Estimated by a model fitted to DFT

compound, method, remark, work of separation [J m⁻²]
Mg(10-10) [P63/mmc] deposited on TbN(100) [Fm-3m], ML-estimated r2SCAN+rVV10, this method failed a lab check: work of separation, 1.21
Pm-3m SrTl(100) on P-62m TaN(11-20), ML-estimated r2SCAN+rVV10, -, 2.43
Mo(100) [Im-3m] deposited on MoS2(0001) [P63/mmc], ML-estimated r2SCAN+rVV10, this method failed a lab check: work of separation, 1.89
P42/mnm MnO2(101) on P21/c La2Si2O7(001), ML-estimated r2SCAN+rVV10, -, 1.58
Y(0001) on NbC(110) (rock salt structure), ML-estimated r2SCAN+rVV10, "this method has passed no lab check, and failed one on pairs that react", 4.31
TaNi2(001) [I4/mmm] deposited on PdCoO2(01-12) [R-3m], ML-estimated r2SCAN+rVV10, -, 2.83
R-3 TiNb3O6(10-11) on I-42d ZnGeP2(110), ML-estimated r2SCAN+rVV10, -, 1.24
Mo2C(101) [Pbcn] deposited on HfTe2(0001) [P-3m1], ML-estimated r2SCAN+rVV10, -, 1.57
CuI(100) [F-43m] deposited on KAuO2(010) [Pmmm], ML-estimated r2SCAN+rVV10, -, 0.27
Nb3Au(100) [Pm-3n] deposited on Cs2S(100) [Pnma], ML-estimated r2SCAN+rVV10, this method failed a lab check: work of separation, 1.07
CuAl2(211) [I4/mcm] deposited on Bi(01-12) [R-3m], ML-estimated r2SCAN+rVV10, -, 1.13
Ce(111) on top of SiC(10−10) (4H type), ML-estimated r2SCAN+rVV10, this method failed its lab check, 3.58
NbN(100) [Fm-3m] deposited on Sb2Te(0001) [P-3m1], ML-estimated r2SCAN+rVV10, -, 0.82
MgAg(111) [Pm-3m] deposited on NbN(10-10) [P-6m2], ML-estimated r2SCAN+rVV10, -, 1.75
Nb(100) [Im-3m] deposited on ThTe(110) [Pm-3m], ML-estimated r2SCAN+rVV10, -, 2.65
P63/mmc Hf(0001) on Pnma YScO3(100), ML-estimated r2SCAN+rVV10, this method failed a lab check: work of separation, 2.4